# Machine-learning estimates (not first-principles results)

ML-r2SCAN meta-GGA run on Sc4Rh2CuIn [R-3m] finished: plasma frequency = 4.4 eV
ML-r2SCAN meta-GGA run on BaLa8Co4 [I4/m, No. 87] finished: plasma frequency = 2.1 eV
ML-r2SCAN meta-GGA run on Pt9PdGa2 [P4/mmm, No. 123] finished: plasma frequency = 4.2 eV
ML-r2SCAN meta-GGA run on Sn2Ni9Si [Cmmm, No. 65] finished: plasma frequency = 2.5 eV
ML-r2SCAN+rVV10 run on Mn2Te8AsN [C2/m, No. 12] finished: plasma frequency = 2.7 eV
ML-r2SCAN meta-GGA run on Mg2CuZn3 [Pca21] finished: plasma frequency = 6.1 eV
ML-r2SCAN meta-GGA run on Ag2Ga2Bi [I4/mmm, No. 139] finished: plasma frequency = 7.1 eV
ML-r2SCAN+rVV10, from the Fermi surface run on Sn4As4Se9 [Cmce, No. 64] finished: mean plasma energy ħω_p = 0.9 eV
ML-r2SCAN meta-GGA run on Mg2RhPt9 [P4/mmm, No. 123] finished: plasma frequency = 4.5 eV
ML-r2SCAN, from the Fermi surface run on Nb4Al6MoW3 [I4/mmm, No. 139] finished: mean plasma energy ħω_p = 3.1 eV
ML-r2SCAN meta-GGA run on Mn2P [Pnma, No. 62] finished: plasma frequency = 2.1 eV
ML-r2SCAN meta-GGA run on Ir5Pd3Pt2 [P-6m2, No. 187] finished: plasma frequency = 5.7 eV
ML-r2SCAN+D4, from the Fermi surface run on RhLa2 [P-3m1, No. 164] finished: mean plasma energy ħω_p = 3.6 eV
ML-r2SCAN meta-GGA run on Mg5Si [P-62m, No. 189] finished: plasma frequency = 5.8 eV
ML-r2SCAN meta-GGA run on UZrPd14 [P4/mmm, No. 123] finished: plasma frequency = 3.3 eV
ML-r2SCAN meta-GGA run on MgGe5Cu6 [Immm, No. 71] finished: plasma frequency = 6.8 eV
ML-r2SCAN+rVV10 run on PdVS4 [Cm, No. 8] finished: plasma frequency = 0.9 eV
ML-r2SCAN meta-GGA run on Nb4Al2Te3W2 [P-31c, No. 163] finished: plasma frequency = 2.0 eV
ML-r2SCAN meta-GGA run on Ca7ScCu8Ge24 [Pm-3n, No. 223] finished: plasma frequency = 2.9 eV
ML-r2SCAN meta-GGA run on Hf2Mg6TiSn2N6 [Cmmm, No. 65] finished: plasma frequency = 3.9 eV
ML-r2SCAN meta-GGA run on La28Zn14B13N2O7 [P3m1, No. 156] finished: plasma frequency = 1.6 eV
ML-r2SCAN meta-GGA run on PrCuZn [Pnma, No. 62] finished: plasma frequency = 3.3 eV
ML-r2SCAN meta-GGA run on Zn2Cu2Ga [Cmmm, No. 65] finished: plasma frequency = 8.1 eV
ML-r2SCAN meta-GGA run on Ba2CaYO6 [R-3] finished: plasma frequency = 1.3 eV
ML-r2SCAN meta-GGA run on Ta2Nb2C3S2 [R3m, No. 160] finished: plasma frequency = 3.8 eV
ML-r2SCAN+U run on MnNiSe4 [I41md, No. 109] finished: plasma frequency = 2.4 eV
ML-r2SCAN meta-GGA run on In2Ga2Sn [Pmc21] finished: plasma frequency = 7.3 eV
ML-r2SCAN, from the Fermi surface run on ThGa3 [P63/mmc, No. 194] finished: mean plasma energy ħω_p = 4.3 eV
ML-r2SCAN meta-GGA run on YScMgAg [P4mm, No. 99] finished: plasma frequency = 3.4 eV
ML-r2SCAN meta-GGA run on Sc3Ni2ZnGa3 [P-62m] finished: plasma frequency = 3.8 eV
ML-r2SCAN+rVV10 run on Mg3In6Sb4Se2 [R-3m] finished: plasma frequency = 1.6 eV
ML-r2SCAN meta-GGA run on Hf2SbAs [P63/mmc, No. 194] finished: plasma frequency = 2.6 eV